A fitted model's guesses for materials that may not exist (not simulated directly)

With ML-HSE06 + spin-orbit coupling, we obtain for the In0.8125Al0.1875As0.4375Sb0.5625/In0.25Al0.4375Ga0.3125As0.0625Sb0.9375 interface, strained to Al0.1875Ga0.8125Sb (001) (remark: this method failed a lab check) a conduction band offset ΔEc (positive if lower in In0.8125Al0.1875As0.4375Sb0.5625) of 0.66 eV.
Calculations on In0.1875Al0.8125As0.75Sb0.25/In0.625Al0.375P on In0.25Al0.75As(001) with ML-HSE06 + spin-orbit coupling (remark: this method failed a lab check) yield a conduction band offset ΔEc (positive if lower in In0.1875Al0.8125As0.75Sb0.25) of -0.03 eV.
Calculations on the Al0.5625Ga0.4375As0.1875Sb0.8125/In0.4375Al0.5625As0.75Sb0.25 interface, strained to GaSb (001) with ML-HSE06 + spin-orbit coupling (remark: this method failed a lab check) yield a conduction band offset ΔEc (positive if lower in Al0.5625Ga0.4375As0.1875Sb0.8125) of -0.52 eV.
Calculations on the In0.125Ga0.875Sb/Al0.4375Ga0.5625As0.0625Sb0.9375 interface, strained to GaAs0.25Sb0.75 (001) with ML-HSE06 + spin-orbit coupling (remark: this method failed a lab check) yield a conduction band offset ΔEc (positive if lower in In0.125Ga0.875Sb) of 0.30 eV.
With ML-HSE06 + spin-orbit coupling, we obtain for the CdS/In0.75Al0.125Ga0.125As interface, strained to InAs (110) (remark: this method failed a lab check) a conduction band offset ΔEc (positive if lower in CdS) of -0.17 eV.
Calculations on the InAs0.9375P0.0625/InP interface, strained to InP (110) with ML-HSE06 + spin-orbit coupling (remark: this method failed a lab check) yield a conduction band offset ΔEc (positive if lower in InAs0.9375P0.0625) of 0.36 eV.
Calculations on Ge/Al0.625Ga0.375As0.6875P0.3125 on GaAs(110) with ML-HSE06 + spin-orbit coupling (remark: this method failed a lab check) yield a conduction band offset ΔEc (positive if lower in Ge) of 0.15 eV.
With ML-HSE06 + spin-orbit coupling, we obtain for the In0.5Ga0.5P/In0.125Al0.375Ga0.5As interface, strained to GaAs (001) (remark: this method failed a lab check) a conduction band offset ΔEc (positive if lower in In0.5Ga0.5P) of 0.07 eV.
Calculations on the AlAs0.875Sb0.125/ZnS0.5625Se0.1875Te0.25 interface, strained to In0.3125Al0.6875P (001) with ML-HSE06 + spin-orbit coupling (remark: this method failed a lab check) yield a conduction band offset ΔEc (positive if lower in AlAs0.875Sb0.125) of 0.13 eV.
With ML-HSE06 + spin-orbit coupling, we obtain for the GaSb/In0.25Al0.1875Ga0.5625As interface, strained to In0.75Al0.25As (001) (remark: this method failed a lab check) a conduction band offset ΔEc (positive if lower in GaSb) of -0.63 eV.
With ML-HSE06 + spin-orbit coupling, we obtain for the In0.125Ga0.875P/Al0.5Ga0.5P interface, strained to Al0.9375Ga0.0625P (110) (remark: this method failed a lab check) a conduction band offset ΔEc (positive if lower in In0.125Ga0.875P) of -0.24 eV.
With ML-HSE06 + spin-orbit coupling, we obtain for the In0.4375Al0.5625As0.375P0.625/Al0.1875Ga0.8125As interface, strained to GaAs (001) (remark: this method failed a lab check) a conduction band offset ΔEc (positive if lower in In0.4375Al0.5625As0.375P0.625) of -0.05 eV.
With ML-HSE06 + spin-orbit coupling, we obtain for the In0.25Al0.6875Ga0.0625N/ZnO interface, strained to GaN (0001) (remark: this method failed a lab check) a conduction band offset ΔEc (positive if lower in In0.25Al0.6875Ga0.0625N) of -0.45 eV.
Calculations on the Hg0.3125Cd0.6875S/In0.75Al0.1875Ga0.0625As0.75Sb0.25 interface, strained to InP (001) with ML-HSE06 + spin-orbit coupling (remark: this method failed a lab check) yield a conduction band offset ΔEc (positive if lower in Hg0.3125Cd0.6875S) of 0.39 eV.
With ML-HSE06 + spin-orbit coupling, we obtain for the AlAs0.375P0.625/Al0.6875Ga0.3125As interface, strained to Si (001) (remark: this method failed a lab check) a conduction band offset ΔEc (positive if lower in AlAs0.375P0.625) of 0.32 eV.
With ML-HSE06 + spin-orbit coupling, we obtain for the In0.1875Ga0.8125As/In0.375Ga0.625P interface, strained to GaAs (001) (remark: this method failed a lab check) a conduction band offset ΔEc (positive if lower in In0.1875Ga0.8125As) of 0.42 eV.
With ML-HSE06 + spin-orbit coupling, we obtain for the MgSe0.0625Te0.9375/In0.6875Al0.125Ga0.1875Sb interface, strained to MgTe (001) (remark: this method failed a lab check) a conduction band offset ΔEc (positive if lower in MgSe0.0625Te0.9375) of -1.12 eV.
With ML-HSE06 + spin-orbit coupling, we obtain for the GaSb/In0.5Al0.5As0.9375Sb0.0625 interface, strained to In0.25Ga0.75As (001) (remark: this method failed a lab check) a conduction band offset ΔEc (positive if lower in GaSb) of -0.28 eV.
Calculations on the Al0.375Ga0.625P/Al0.5625Ga0.4375P interface, strained to Al0.25Ga0.75P (110) with ML-HSE06 + spin-orbit coupling (remark: this method failed a lab check) yield a conduction band offset ΔEc (positive if lower in Al0.375Ga0.625P) of -0.12 eV.
With ML-HSE06 + spin-orbit coupling, we obtain for the Si0.34375Ge0.65625/Si interface, strained to Si0.25Ge0.75 (001) (remark: this method failed a lab check) a conduction band offset ΔEc (positive if lower in Si0.34375Ge0.65625) of -0.60 eV.
With ML-HSE06 + spin-orbit coupling, we obtain for the In0.25Ga0.75As/AlAs interface, strained to AlP (110) (remark: this method failed a lab check) a conduction band offset ΔEc (positive if lower in In0.25Ga0.75As) of -0.10 eV.
With ML-HSE06 + spin-orbit coupling, we obtain for the In0.6875Ga0.3125As/In0.1875Al0.625Ga0.1875Sb interface, strained to In0.6Ga0.4As (001) (remark: this method failed a lab check) a conduction band offset ΔEc (positive if lower in In0.6875Ga0.3125As) of 1.02 eV.
Calculations on the In0.875Ga0.125As0.4375P0.5625/Cd0.8125Mg0.1875Se interface, strained to InP (001) with ML-HSE06 + spin-orbit coupling (remark: this method failed a lab check) yield a conduction band offset ΔEc (positive if lower in In0.875Ga0.125As0.4375P0.5625) of 0.06 eV.
With ML-HSE06 + spin-orbit coupling, we obtain for the Zn0.9375Cd0.0625S0.1875Se0.8125/ZnS0.1875Se0.75Te0.0625 interface, strained to GaAs (110) (remark: this method failed a lab check) a conduction band offset ΔEc (positive if lower in Zn0.9375Cd0.0625S0.1875Se0.8125) of 0.06 eV.
With ML-HSE06 + spin-orbit coupling, we obtain for GaP0.375Sb0.625/CdS on GaSb(001) (remark: this method failed a lab check) a conduction band offset ΔEc (positive if lower in GaP0.375Sb0.625) of -0.34 eV.
Calculations on the In0.5Al0.5Sb/GaSb interface, strained to In0.5Ga0.5Sb (001) with ML-HSE06 + spin-orbit coupling (remark: this method failed a lab check) yield a conduction band offset ΔEc (positive if lower in In0.5Al0.5Sb) of -0.53 eV.
With ML-HSE06 + spin-orbit coupling, we obtain for the Hg0.5Zn0.5S/Zn0.9375Cd0.0625S0.8125Te0.1875 interface, strained to ZnSe0.9375Te0.0625 (001) (remark: this method failed a lab check) a conduction band offset ΔEc (positive if lower in Hg0.5Zn0.5S) of 1.09 eV.
With ML-HSE06 + spin-orbit coupling, we obtain for the In0.125Ga0.875P/Al0.75Ga0.25As0.375P0.625 interface, strained to In0.75Al0.25As0.1875P0.8125 (001) (remark: this method failed a lab check) a conduction band offset ΔEc (positive if lower in In0.125Ga0.875P) of -0.06 eV.
With ML-HSE06 + spin-orbit coupling, we obtain for the CdS0.8125Se0.1875/In0.25Al0.625Ga0.125As0.375Sb0.625 interface, strained to GaSb (001) (remark: this method failed a lab check) a conduction band offset ΔEc (positive if lower in CdS0.8125Se0.1875) of 0.85 eV.
With ML-HSE06 + spin-orbit coupling, we obtain for the In0.8125Ga0.1875As0.875Sb0.125/CdSe0.6875Te0.3125 interface, strained to In0.875Al0.125As (001) (remark: this method failed a lab check) a conduction band offset ΔEc (positive if lower in In0.8125Ga0.1875As0.875Sb0.125) of 0.36 eV.
Calculations on the Hg0.125Mg0.875S0.75Se0.25/In0.625Al0.375As interface, strained to GaAs (001) with ML-HSE06 + spin-orbit coupling (remark: this method failed a lab check) yield a conduction band offset ΔEc (positive if lower in Hg0.125Mg0.875S0.75Se0.25) of -0.09 eV.
Calculations on InAs0.0625P0.9375/Cd0.6875Mg0.3125Se0.875Te0.125 on InAs(001) with ML-HSE06 + spin-orbit coupling (remark: this method failed a lab check) yield a conduction band offset ΔEc (positive if lower in InAs0.0625P0.9375) of 0.21 eV.